Estimates from a network trained on simulations (not first-principles results).

With ML-r2SCAN with HSE06's shift, we obtain for melt-quenched amorphous Sn28.5Al8.5B3.7O27.3N32 (remark: a learned potential made the glass; this method failed a lab check) an estimated Tauc gap of 2.1 eV.

With ML-r2SCAN+rVV10, we obtain for melt-quenched amorphous Te-Bi-Hf-Si-O (cation ratio Te:Bi:Hf:Si = 66:21:10:3) (remark: a learned potential made the glass) a Young's modulus of 47 GPa.

Calculations on BiGeInO6 in No. 102 with ML-r²SCAN yield an energy of formation of -1.4 eV per atom.

With ML-r2SCAN with hybrid band edges, we obtain for amorphous Ra0.6Hf0.4O1.4/gallium nitride (remark: a learned potential made the glass; this method failed a lab check) an electron barrier of 1.4 eV.

With ML-r2SCAN on a learned potential's paths, we obtain for Se migration by the interstitial mechanism in Zn3Ru2Se7 in Ccce (path: the easiest) a migration barrier of 0.5 eV.

Calculations on Al2Cs4F17Na2Tl3 in No. 2 with ML-r²SCAN yield a mean electron mass of 2.4 electron masses.

With ML-r²SCAN, we obtain for melt-quenched amorphous molybdenum-titanium-nitrogen (58 at.% Mo, 8 at.% Ti and 34 at.% N) (remark: a learned potential made the glass) a formation energy of -0.3 eV/atom.

Calculations on Sc(i) migration in LuO6Sc3 in No. 24 (ion charge: 2, path: the easiest) with ML-r2SCAN on a learned potential's paths yield a migration barrier of 1.4 eV.

With ML-r²SCAN, we obtain for ordered Cd0.5Zn0.5O2C2N2 in No. 82 a hole mass of 15 m_e.

With ML-r²SCAN, we obtain for a Ba3IrMgO6(11-20) slab in No. 167 an ionization potential of 1.9 eV.

With ML-r2SCAN+rVV10 with HSE06 band edges, we obtain for monolayer WSi2N4 on Zr(0001) (remark: this method failed a lab check) an electron barrier of 0.4 eV.

Calculations on melt-quenched amorphous lanthanum-tin-selenium (23 at.% La, 22 at.% Sn and 55 at.% Se) with ML-r2SCAN with HSE06's shift (remark: a learned potential made the glass; this method failed a lab check) yield an estimated Tauc gap of 1.6 eV.